Learned estimates of DFT results for real and hypothetical materials (not calculations).

TbSb in Fm-3m | ML-r2SCAN | stiffness coefficient c44: 28.7 GPa
Ni2SiW4Zn in P-4m2 | ML-r2SCAN | stiffness coefficient c44: 141.1 GPa
As2Ni2Sr in I4/mmm | ML-r2SCAN+rVV10 | stiffness coefficient c44: 36.3 GPa
Ca3Au4Al4 in Immm | ML-r2SCAN | stiffness coefficient c44: 31.8 GPa
CoO6Sr2W in P-1 | ML-r2SCAN+U and HSE06 | stiffness coefficient c44: 59.3 GPa
As2SeY3 in P-3m1 | ML-r2SCAN+rVV10 | stiffness coefficient c44: 72.7 GPa
CoOsPt in Pnma | ML-r2SCAN | stiffness coefficient c44: 154.9 GPa
PdRh3SiTi2 in Fmm2 | ML-r2SCAN | stiffness coefficient c44: 68.1 GPa
Fe3Ge5Ni18Sn2 in P4/mmm | ML-r2SCAN | stiffness coefficient c44: 92.2 GPa
Br6IrTb4 in Pbam | ML-r2SCAN+rVV10 | stiffness coefficient c44: 12.1 GPa
Cu3In4Ir in P4/mmm | ML-r2SCAN | stiffness coefficient c44: 44.1 GPa
ErGe2Pd in Cmcm | ML-r2SCAN | stiffness coefficient c44: 33.2 GPa
BiHf11Sc8Se2Te4 in Cm | ML-r2SCAN | stiffness coefficient c44: 58.1 GPa
InMnNSc2 in P4/mmm | ML-r2SCAN | stiffness coefficient c44: 86.3 GPa
Ba4Cu5Sb4Sn6Y6 in P4/m | ML-r2SCAN | stiffness coefficient c44: 36.1 GPa
Cu2GeNb4Pd in F-43m | ML-r2SCAN | stiffness coefficient c44: 83.7 GPa
Ga5NiPdSr in Imm2 | ML-r2SCAN | stiffness coefficient c44: 37.7 GPa
CaTa6N3S6 in P-6m2 | ML-r2SCAN | stiffness coefficient c44: 50.3 GPa
Dy4Ga12Zn in Im-3m | ML-r2SCAN | stiffness coefficient c44: 41.1 GPa
Na4Sc15Zn8Ge18 in Immm | ML-r2SCAN | stiffness coefficient c44: 38.4 GPa
La5Ru2 in C2/c | ML-r2SCAN | stiffness coefficient c44: 15.1 GPa
IrPbSe in P21 | ML-r2SCAN | stiffness coefficient c44: 49.5 GPa
Rh5Zn in C2/m | ML-r2SCAN | stiffness coefficient c44: 135.5 GPa
Ba2ZnAg6O3 in Cmcm | ML-r2SCAN | stiffness coefficient c44: 20.4 GPa
Er5Mg3Se in P63/mmc | ML-r2SCAN | stiffness coefficient c44: 26.7 GPa
Ba10Ir4O20Ti in Fmm2 | ML-r2SCAN | stiffness coefficient c44: 41.2 GPa
GaMgPt2Zn in I-4m2 | ML-r2SCAN | stiffness coefficient c44: 37.6 GPa
Ba3ErO in Pm-3m | ML-r2SCAN+rVV10 | stiffness coefficient c44: 18.1 GPa
Nb4P3N in R-3m | ML-r2SCAN | stiffness coefficient c44: 141.1 GPa
Pd2SiSm in Pnma | ML-r2SCAN | stiffness coefficient c44: 48.6 GPa
Al2NbTi in I4/mmm | ML-r2SCAN | stiffness coefficient c44: 107.7 GPa
Mg5PtZn4 in P4/mmm | ML-r2SCAN | stiffness coefficient c44: 59.7 GPa